Estimates, from a fitted model

Columns: ML-estimated index n; ML-estimated Debye temperature [K]
Mg$_{3}$GeO$_{4}$F$_{2}$: 1.6 626
Mg$_{0.063}$Zr$_{0.063}$Al$_{0.3496}$In$_{0.5244}$N: 2.4 503
Li$_{0.8}$Rb$_{0.2}$GaGe$_{2}$O$_{6}$: 1.8 489
ZrTl2F6: 1.7 166
Ag2NO3F: 1.8 155
Sn$_{0.0331}$Pb$_{0.5189}$Cd$_{0.273}$Sr$_{0.175}$F$_{2}$: 1.7 244
Zn$_{3}$Ti$_{2}$Ni$_{2}$S$_{3}$O$_{18}$: 1.9 466
KNb0.5V0.5O3: 1.9 324
Pb$_{0.91}$Cd$_{0.09}$Cl$_{2}$: 2.2 147
Ca$_{2}$Dy$_{3}$O$_{14}$Sb$_{3}$: 1.9 481
CsS$_{17}$Pb$_{6}$P$_{5}$C: 2.7 178
Nb$_{0.41}$Ta$_{0.59}$BO$_{4}$: 2.2 714
BaSi(PO$_{4}$)$_{2}$: 1.6 520
NiCS$_{3}$: 2.7 307
CuNH$_{4}$Br$_{3}$: 1.9 182
Mg$_{0.056}$Hf$_{0.0554}$Sc$_{0.0006}$Al$_{0.888}$N: 2.2 814